Surrogate-model predictions

[surrogate r2SCAN+rVV10] molybdenum diboride (01-12) (R-3m) on top of niobium-germanium (110) (Pm-3n): separation work = 4.69 J/m2
[surrogate r2SCAN+rVV10] barium zirconate (110) (Pm-3m) on top of krypton difluoride (112) (I4/mmm): separation work = 2.22 J/m2
[surrogate r2SCAN+rVV10] tantalum diboride (0001) (P6/mmm) on top of titanium digermanide (111) (Fddd): separation work = 3.81 J/m2
[surrogate r2SCAN+rVV10] P4/mmm CoPt(001) on Pnma IrGe(101): separation work = 3.72 J/m2
[surrogate r2SCAN+rVV10] R-3m PtTe(0001) on F-43m BAs(111)B (remark: this method failed a lab check: work of separation): separation work = 0.96 J/m2
[surrogate r2SCAN+rVV10] chromium antimonide (10-10) (P6₃/mmc) on top of barium carbonate (001) (Pnma) (remark: this method failed a lab check: work of separation): separation work = 0.32 J/m2
[surrogate r2SCAN+rVV10] technetium (10-10) (P6₃/mmc) on top of lanthanum antimonide (100) (Fm-3m): separation work = 2.26 J/m2
[surrogate r2SCAN+rVV10] potassium magnesium hydride (110) (Pm-3m) on top of Sr₃Ti₂O₇ (001) (I4/mmm): separation work = 0.45 J/m2
[surrogate r2SCAN+rVV10] Hf₅Si₃ (10-10) (P6₃/mcm) on top of copper niobium selenide (110) (P-43m) (remark: this method failed a lab check: work of separation): separation work = 2.32 J/m2
[surrogate r2SCAN+rVV10] gallium oxide (100) (β-gallia type)–aluminum (001) interface (remark: this method failed a lab check: a work of adhesion's change between two substrates): ideal work of separation (W_sep) = 0.69 J/m2
[surrogate r2SCAN+rVV10] Fm-3m CoSi2(111) on Fm-3m Na2O(111) (remark: this method failed a lab check: work of separation): separation work = 1.18 J/m2
[surrogate r2SCAN+rVV10] yttrium disilicide (001) (I4₁/amd) on top of chromium monoboride (010) (Cmcm): separation work = 5.2 J/m2